Approximate values from a learned model for possibly hypothetical materials (not simulated directly)

MoNi3 on InGaP2(001)
functional: ML-r2SCAN with HSE06 band edges
remark: this method failed a lab check
n-type barrier height: 0.86 eV

CaSi2/InAlP2 (001) interface
functional: ML-r2SCAN with HSE06 band edges
remark: this method failed a lab check
n-type barrier height: 0.89 eV